## BeCaH₄ (110) surface (I4₁/amd)
ML-r2SCAN+rVV10 results
surface energy: 0.60 J/m²

## ceria(111) (fluorite structure) covered by molybdenum(110)
ML-r2SCAN+rVV10 with HSE06 band edges results
electron barrier: 0.69 eV